Machine-learning estimates, not calculations

Pnma lanthanum ferrite (100) covered by P6_3/mmc rhodium monotelluride (10-10) was studied in estimated r2SCAN+rVV10 (remark: this method failed a lab check: work of separation), where its work of separation equals 0.47 J/m^2. Within estimated r2SCAN+rVV10, Fm-3m calcium fluoride (110) covered by Pnma La2TiO5(100) is found to have a work of separation of 1.3 J/m^2. Within estimated r2SCAN+rVV10, P4_2/ncm gold(I) iodide (001) covered by Pm-3m LaPd3(110) (remark: this method failed a lab check: work of separation) is found to have a work of separation of 1.01 J/m^2. Within estimated r2SCAN+rVV10, Fm-3m scandium nitride (100) covered by Fm-3m scandium antimonide (100) (remark: this method failed a lab check: work of separation) is found to have a work of separation of 0.78 J/m^2.